Estimated by a model fitted to DFT

Ga1 In1 O4 Zn1 [P2/m, #10], pair made of an As dopant on a Ga site and an In monovacancy, chemically ordered alloy | surrogate HSE (remark: shallow levels aren't counted) | charge-state transition level (2+/0) referenced to the VBM: 0.7 eV
baddeleyite-type HfO$_2$, pair made of a Sr dopant on a Hf site and the K interstitial | ML-estimated HSE (remark: shallow levels aren't counted) | charge-state transition level (2+/1+) referenced to the VBM: 0.31 eV
monoclinic Ga$_2$O$_3$, pair made of the Co interstitial and the Na interstitial | estimated HSE (remark: shallow levels aren't counted) | charge-state transition level (3+/2+) referenced to the VBM: 2.15 eV
alpha-quartz SiO$_2$, pair made of a Ge dopant on a Si site and a Te dopant on an O site | ML-predicted HSE (remark: shallow levels aren't counted) | charge-state transition level (2+/1+) referenced to the VBM: 0.93 eV